Crystal	Space group	Functional	Remark	Result
Zr3Pd2GeAl3	#47	ML-r2SCAN	-	shear modulus μ 73 GPa
amorphous Bi82Al18 oxynitride with 20% N	-	ML-HSE06	a learned potential made the glass	predicted E_g including tail states 2.5 eV